Neural-network predictions

[ML-r2SCAN] Sr-Cu-Au-Al compound Sr2CuAu6Al (C2/m): plasma frequency = 4.26 eV
[ML-r2SCAN+U] strontium yttrium manganese oxide (Sr2YMnO5) (Pnma), (010) facet: ionization potential = 3.31 eV
[ML-r2SCAN on a learned potential's paths] BiTh2C2 (I4/mmm), C migration by the vacancy mechanism, path: the easiest: migration barrier = 2.12 eV
[ML-r2SCAN+rVV10] amorphous In68Al24Ga5Zn3 oxide (remark: a learned potential made the glass): Young's modulus = 113 GPa
[ML-HSE06, on the structure from r2SCAN+rVV10] CaZr2V4S2O8 (P213): electronic permittivity in HSE06 = 6.33
[ML-r2SCAN] iron tantalum oxide (Fe3Ta7O19) (P63/m): static dielectric constant = 37.1
[ML-r2SCAN] Mo4TcSi3 (Cmcm), (010) surface: work function = 4.59 eV
[ML-r2SCAN+rVV10] MgPo (P63/mmc), (20-23) surface: ionization potential = 4.94 eV
[ML-r2SCAN+rVV10] Y2SSe2 (R-3m), neutral vacancy on the Y sublattice, Y-rich limit: formation energy = 8.52 eV
[ML-r2SCAN+rVV10] Re(0001) on SrF2(111) (fluorite structure) (remark: this method failed a lab check): work of separation = 0.55 J/m²
[ML-r2SCAN+rVV10] lithium magnesium cadmium phosphide (Li2MgCdP2) (I-42d), pair of Cd_Mg and Mg_Cd antisite defects, charge: 0: energy to exchange two nearby atoms = 0.10 eV
[ML-r2SCAN] lanthanum platinum selenide (La4Pt3Se) (Cmmm): formation energy = -1.47 eV/atom
[ML-r2SCAN] Lu5Si3 in contact with 4H-SiC(000-1): interface energy = 1.66 J/m²
[ML-r2SCAN with HSE06 band edges] Cu2CdGeSe4 (I-42m), interstitial H (remark: further charges may be stable): transition level above valence band (+1/0) = 0.83 eV
[ML-r2SCAN+rVV10] SrTiO3(110) [Pm-3m]/Cu3PSe4(010) [Pmn21] stack (remark: this method failed a lab check): work of separation = 0.64 J/m²
[ML-r2SCAN with HSE06's shift] glassy silicon magnesium yttrium oxynitride (Mg/(Si+Mg+Y) = 0.3, Y/(Si+Mg+Y) = 0.26, N/(N+O) = 0.05) (remark: a learned potential made the glass; this method failed a lab check): predicted Tauc gap = 5.68 eV